Approximate values from a learned model for possibly hypothetical materials (not simulated directly):

[ML-r2SCAN] Sr3Si2RhO10 (R-3): predicted band gap = 0.44 eV
[ML-r2SCAN] Zn3MgSc2 (P-3m1): predicted band gap = 0.00 eV